tetragonal MoSi₂(001)/orthorhombic YAlO₃(100) by ML-r²SCAN+rVV10 with HSE06 band edges (remark: this method failed a lab check) → n-type Schottky barrier height 2.72 eV
cubic TiC(100)/tetragonal Ba₂ZnN₂(001) by ML-r²SCAN+rVV10 with HSE06 band edges (remark: this method failed a lab check) → n-type Schottky barrier height 0.59 eV